Surrogate-model predictions

compound; symmetry; case; functional; remark; result
ceria (CeO2); Fm-3m; nearest-neighbor pair of interstitial C and As on the O site; estimated HSE06; -; energy gain upon As_O(-1) + C_i(+2) → As_O–C_i(+1) 1.47 eV
InGaZnO4; P2/m; complex of silicon on the oxygen site and zirconium in place of one gallium atom, an ordered alloy; ML-estimated HSE06; -; pair binding energy at total charge +6 -1.29 eV
beta-Ga2O3; C2/m; nearest-neighbor pair of titanium substituting for gallium and a Ti_Ga substitution; ML-predicted HSE06; shallow levels aren't counted; location of ε(+1/0) above the valence band edge 3.63 eV
2H-MoS2; P63/mmc; nearest-neighbour pair of the S_Mo substitutional defect and substitutional Ge on the Mo site; ML-predicted HSE06; -; neutral binding energy 0.21 eV
diamond-cubic Ge; Fd-3m; K_i defect and the K interstitial on neighbouring sites; ML-HSE06; -; binding energy in the neutral charge state -0.15 eV
Cu2O; Pn-3m; complex of a C interstitial and a Cr atom at an interstitial site; estimated HSE06; -; energy released by the reaction C_i(-1) + Cr_i(+1) → C_i–Cr_i(0) 2.55 eV
diamond cubic Si; Fd-3m; In_Si-N_i complex; estimated HSE06; -; binding energy of the -1 complex 0.47 eV
zinc-blende GaAs; F-43m; Ba on Ga's site next to interstitial Ga; ML-HSE06; -; binding energy when E_F lies at the conduction band's bottom 0.7 eV
wurtzite GaN; P63mc; complex of substitutional Sn on the Ga sublattice and a F_i interstitial; ML-estimated HSE06; -; association energy for Sn_Ga(+1) + F_i(+1) → Sn_Ga–F_i(+2) -0.59 eV
CaF2; Fm-3m; Be hopping via vacancies, fluorite-type, on Ca's site, paired with a vacancy of Ca, charge -2; surrogate HSE06; -; kinetic barrier to long-range diffusion 1.47 eV
orthorhombic NiSi; -; As_Ni bound to a nearest-neighbour Ni vacancy; ML-r2SCAN; -; migration barrier 2.31 eV
zinc-blende SiGe; F-43m; Sn on Si's site next to a vacancy of Ge, an ordered alloy; ML-estimated HSE06; -; Fermi-level-dependent binding energy at the valence band's top 1.17 eV